{"compound": "monoclinic HfZrO4(001) [ferroelectric hafnia (100)]/rhombohedral TlErS2(0001) heterojunction", "method": "ML-r²SCAN+rVV10 with HSE06 band edges", "remark": "4f levels left out", "valence band lineup (HfZrO4 measured from TlErS2) [eV]": -4.4}